Within ML-DFT (r2SCAN), Na9Ca4ZrTl3 (Fmmm) is found to have a single-crystal elastic constant C12 of 11 GPa. Within ML-r2SCAN shifted to the HSE06 gap, RaCN2 (P63/mmc) is found to have a n⊥c (λ = 589 nm) of 1.75. Within ML-DFT (r2SCAN), ScCuMo2F6 (P-3m1) is found to have a binding energy E_pol of a hole polaron of 254 meV. Co2Al3 (Cm) was studied in ML-DFT (r2SCAN), where its reflectance at a wavelength of 633 nm equals 46.7 %.